Estimates, from a fitted model

For each compound: ML-estimated c-axis lattice constant [Å]; ML-estimated formation enthalpy [eV/atom]
AgP2Sm (I4/mmm) | 10.51 -0.9
TmB2Rh3 (P6/mmm) | 2.940 -0.74
Zn0.02Ni0.98SnF6 (R-3) | 14.89 -2.5
tetragonal Ba2CoCu2Te2O2 (I4/mmm, #139) | 21.14 -1.4
hexagonal Re0.7Os0.3 intermetallic (P63/mmc, #194) | 6.40 -0.12
HoCo2Ga2 (I4/mmm) | 10.25 -0.50
hexagonal EuBSi (P63/mmc, #194) | 7.32 -0.60
tetragonal ZnHgO0.08C3.92Se4N4 (I-4, #82) | 6.57 0.25